Output of a DFT surrogate for possibly hypothetical materials

Calculations on Ba2AuScO6 (barium gold scandium oxide) in Fm-3m, #225 with ML-DFT-r2SCAN yield an estimated band gap of 1.7 eV.

Calculations on intermetallic Y2Ir in P-3m1, #164 with ML-DFT-r2SCAN yield a plasma frequency of 3.6 eV.

With ML-r2SCAN+rVV10 with HSE06 band edges, we obtain for the LuN(100)/CuGaSe2(110) heterojunction a valence offset (film less substrate) of 0.0 eV.

With ML-DFT-r2SCAN, we obtain for the (110) surface plane of Cd2GaTaN4 (cadmium gallium tantalum nitride) in I-42m, #121 an ionization potential of 5.1 eV.

Calculations on the (001) surface plane of GdNi4Zr4Sb2 (gadolinium nickel zirconium antimonide) in I-42m, #121 with ML-DFT-r2SCAN yield a work function of 3.5 eV.

With ML-HSE06 + spin-orbit coupling, we obtain for the junction between GaSb0.125As0.875 and In0.5Al0.3125Ga0.1875P, pseudomorphic on In0.9375Ga0.0625P(001) (remark: this method failed a lab check) an electron barrier from the first layer into the second of 0.5 eV.

Calculations on Sc6SiAs2Te3(33-1) in C2/m, #12 with ML-RPBE yield an adsorption energy of N by RPBE of -0.6 eV.

With ML-DFT-HSE06, we obtain for the (10-1) surface of Sr2VCl6 in Pc (from the bulk band edges) an ionization potential of 6.1 eV.